Machine-learning estimates, not calculations

Ir(001) on O-ended PtCoO2(0001) (delafossite structure) / ML-predicted r2SCAN+rVV10 (remark: this method has passed no lab check, and failed one on pairs that react) / work of separation: 2.85 J/m²
F-43m InP(111)B with a P63/mcm Zr5Al3C(0001) overlayer / ML-predicted r2SCAN+rVV10 (remark: this method failed a lab check: work of separation) / work of separation: 2.85 J/m²
R-3c Fe2O3(01-12) with a R-3m B13C2(0001) overlayer / ML-predicted r2SCAN+rVV10 (remark: this method failed a lab check: work of separation) / work of separation: 3.81 J/m²
Pm-3m ThTe(111) on Immm Li2PdO2(011) / ML-predicted r2SCAN+rVV10 (remark: this method failed a lab check: work of separation) / work of separation: 2.39 J/m²
Pm-3m ScRh3(110) on Pm-3m Ba3SnO(110) / ML-predicted r2SCAN+rVV10 / work of separation: 1.79 J/m²
P6/mmm NbAu2(10-10) with a Fd-3m ZrW2(111) overlayer / ML-predicted r2SCAN+rVV10 / work of separation: 5.72 J/m²
CuAu(101)–corundum-structured In2O3(11−20) interface / ML-predicted r2SCAN+rVV10 (remark: this method failed a lab check: a work of adhesion's change between two substrates) / work of separation: 1.19 J/m²
Fd-3m Ge(110) on Pnma Sr3SiO(100) / ML-predicted r2SCAN+rVV10 / work of separation: 1.76 J/m²
Pnma LaGaO3(100) with an I-42d CuGaSe2(110) overlayer / ML-predicted r2SCAN+rVV10 / work of separation: 1.22 J/m²
Pnnm PtGe2(110) with an Im-3m Ir3Ge7(100) overlayer / ML-predicted r2SCAN+rVV10 / work of separation: 1.97 J/m²
P4/mbm RbAlF4(100) with a Pnnm OsAs2(010) overlayer / ML-predicted r2SCAN+rVV10 / work of separation: 0.29 J/m²
R-3 ZnPdF6(01-12) with a Pnma NiSi(001) overlayer / ML-predicted r2SCAN+rVV10 (remark: this method failed a lab check: work of separation) / work of separation: 3.66 J/m²
CuZn(110)–PtSi(210) interface / ML-predicted r2SCAN+rVV10 (remark: this method has passed no lab check, and failed one on pairs that react) / work of separation: 2.38 J/m²
R-3c Al2O3(0001) with a P42/mnm CoF2(101) overlayer / ML-predicted r2SCAN+rVV10 / work of separation: 0.9 J/m²
Be(0001)–IrO2(100) interface / ML-predicted r2SCAN+rVV10 (remark: this method has passed no lab check, and failed one on pairs that react) / work of separation: 5.23 J/m²
Pm-3m FeRh(100) on F-43m InP(100) / ML-predicted r2SCAN+rVV10 (remark: this method failed a lab check: work of separation) / work of separation: 2.81 J/m²